To the reader: each result here is what a machine-learned model estimates the named functional would give, not a calculation or measurement. Some random noise has been added.

For a layer of W(110) on a substrate of B-terminated W2B(001) with silicon at 1 monolayer coverage sandwiched between them (remark: not checked against measurements), the relaxed work of separation (impurity left on the energetically preferred surface) expected from ML-r²SCAN is about 2.5 J/m^2.
In ML-r²SCAN, the bulk-to-interface transfer energy (dopant energy at the best interface site minus that in the semiconductor) associated with tellurium on a host lattice site where LaSi meets SiGe(100) (remark: an idealized interface) is about -2.55 eV.
The predicted interfacial work of separation for an interface holding a sheet density of 1.0e15 chlorine atoms per cm² between Pd(111) and IrO2(110) (remark: not checked against measurements), using ML-r²SCAN, is about 1.11 J/m^2.
For Fe_Zr–C_O in zircon (ZrSiO4), the ML-HSE06 pairing energy for neutral defects (positive if bound) is 3.42 eV.
The value we adopt for the ML-HSE06 binding energy (positive if they attract) (between neutral defects) of a zirconium–sodium defect pair (Zr_i–Na_i) in zinc-blende AlAs is about 0.7 eV.
This section concerns the boron-on-Si substitution at the plane of contact between RhGa and Si(100) (remark: an idealized interface), whose dopant segregation energy (positive if the dopant prefers the semiconductor interior to every interface site) in ML-r²SCAN is -0.7 eV.
System: Rh(111) bonded to LiGaO2(010) with fluorine at a dose of 2.5e14 cm^-2 in between (remark: this method failed a lab check: a work of adhesion's change between two substrates); functional: ML-r²SCAN+rVV10; work of separation after relaxation: about 1.57 J/m^2.
Evaluating the segregation energy (best interface site versus semiconductor bulk, negative values favour pile-up) for the N_i defect in the interfacial region of Sb/Si(110) (remark: an idealized interface) with ML-r²SCAN gives -0.4 eV.
The ML-r²SCAN dopant segregation energy for Na on Si(110) with an extra lithium atom between lattice sites at the interface (remark: an idealized interface) is -0.50 eV.
Checked the ML-HSE06 E$_{bind}$ (neutral defects, positive = bound) for the complex formed by a Te atom occupying an O lattice site and a La monovacancy in hexagonal lanthanum oxide and got 2.7 eV.
For a system consisting of interstitial Ag next to interstitial Ag in diamond cubic Si (Fd-3m), the ML-HSE06 pairing energy (energy released on pairing) for neutral defects is 0.29 eV.
Method: ML-r²SCAN; property: interfacial segregation energy; structure: one fluorine atom in an interstitial position in the interfacial region of Zr5Ge3/SiGe(110) (remark: an idealized interface); value: -0.8 eV.
Note that the ML-r²SCAN interfacial segregation energy for chlorine at an interstitial site at the interface of Si(111) with an overlayer of Zn (remark: an idealized interface) is -3.5 eV.
System: TiN(001) on rock salt-structured TaN(110) with hydrogen at a coverage of 0.42 ML where the two meet (remark: not checked against measurements); functional: ML-r²SCAN; relaxed separation work: 0.5 J/m^2.
In ML-r²SCAN, the segregation energy (energy change on moving the dopant from inside the semiconductor to its most stable interface site) associated with indium on a host lattice site at the buried interface of CaGe2 (CaSi2 type)-covered Si(111) (remark: an idealized interface) is about -0.6 eV.
